Estimates for ideal, clean interfaces

a Ru(10-11) (P63/mmc)/DyH2(111) (Fm-3m) junction was studied in surrogate r2SCAN+rVV10, where its work of separation equals 3.19 J/m².
Within surrogate r2SCAN+rVV10, a SrPd5(11-21) (P6/mmm)/V2C(010) (Pbcn) junction is found to have a work of separation of 3.85 J/m².
Within surrogate r2SCAN+rVV10, a NiSi(111) (Pnma)/Ti5Al2C3(0001) (R-3m) junction is found to have a work of separation of 4.42 J/m².
Within surrogate r2SCAN+rVV10, Fm-3m PtSn2(111) on P213 PtAl(111) is found to have a work of separation of 2.21 J/m².
a Mo3Al2C(100) (P4132)/K2PtCl6(100) (Fm-3m) junction was studied in surrogate r2SCAN+rVV10 (remark: this method failed a lab check: work of separation), where its work of separation equals 1.22 J/m².
a Cu(100) (Fm-3m)/MgCl2(0001) (P-3m1) junction was studied in surrogate r2SCAN+rVV10 (remark: this method failed a lab check: work of separation), where its work of separation equals 0.27 J/m².
a RuAl(100) (Pm-3m)/Al4CO4(010) (Cmc21) junction was studied in surrogate r2SCAN+rVV10 (remark: this method failed a lab check: work of separation), where its work of separation equals 1.9 J/m².
Within surrogate r2SCAN+rVV10, a KMgF3(100) (Pm-3m)/LaCuOSe(101) (P4/nmm) junction is found to have a work of separation of 0.86 J/m².
Within surrogate r2SCAN+rVV10, a WTe2(001) (Pmn21)/NdZn(110) (Pm-3m) junction is found to have a work of separation of 1.19 J/m².
an AuZn(100) (Pm-3m)/CdCN2(11-20) (R-3m) junction was studied in surrogate r2SCAN+rVV10 (remark: this method failed a lab check: work of separation), where its work of separation equals 1.34 J/m².
Within surrogate r2SCAN+rVV10, a Rh(100) (Fm-3m)/Ba3TiS5(001) (I4/mcm) junction (remark: this method failed a lab check: work of separation) is found to have a work of separation of 1.65 J/m².
a ZrAl3(001) (I4/mmm)/Cu2ZnSnSe4(001) (I-4) junction was studied in surrogate r2SCAN+rVV10 (remark: this method failed a lab check: work of separation), where its work of separation equals 1.87 J/m².
a LaRh2(110) (Fd-3m)/TiGa3(112) (I4/mmm) junction was studied in surrogate r2SCAN+rVV10, where its work of separation equals 3.17 J/m².
Within surrogate r2SCAN+rVV10, an Au(100) (Fm-3m)/RbTbSe2(10-14) (R-3m) junction (remark: this method failed a lab check: work of separation) is found to have a work of separation of 0.84 J/m².
Within surrogate r2SCAN+rVV10, a FePt(001) (P4/mmm)/FeSi(100) (P213) junction (remark: this method failed a lab check: work of separation) is found to have a work of separation of 4.23 J/m².
a NdGa2(10-11) (P6/mmm)/Ge(100) (Fd-3m) junction was studied in surrogate r2SCAN+rVV10 (remark: this method failed a lab check: work of separation), where its work of separation equals 1.98 J/m².
the Li(110)/MoSi2(110) interface was studied in surrogate r2SCAN+rVV10 (remark: this method has passed no lab check, and failed one on pairs that react), where its work of separation equals 1.85 J/m².
Within surrogate r2SCAN+rVV10, a Nb2GaC(0001) (P63/mmc)/NbTe2(20-1) (C2/m) junction is found to have a work of separation of 2.24 J/m².
Within surrogate r2SCAN+rVV10, a Sc3InN(110) (Pm-3m)/ZrO2(110) (Fm-3m) junction (remark: this method failed a lab check: work of separation) is found to have a work of separation of 2.63 J/m².
a ThIr5(10-10) (P6/mmm)/Cu3Al(001) (Pmmn) junction was studied in surrogate r2SCAN+rVV10, where its work of separation equals 4.28 J/m².
Within surrogate r2SCAN+rVV10, an YSi(111) (Cmcm)/Pd7Se2(001) (P21/c) junction is found to have a work of separation of 2.93 J/m².
Within surrogate r2SCAN+rVV10, a Ti3AlC(100) (Pm-3m)/TiO(20-1) (C2/m) junction is found to have a work of separation of 4.32 J/m².
Within surrogate r2SCAN+rVV10, a Pd2Ge(11-21) (P-62m)/TiSb2(110) (I4/mcm) junction is found to have a work of separation of 2.22 J/m².
Within surrogate r2SCAN+rVV10, P6/mmm ZrB2(0001) on Fd-3m Si(100) (remark: this method failed a lab check: work of separation) is found to have a work of separation of 3.91 J/m².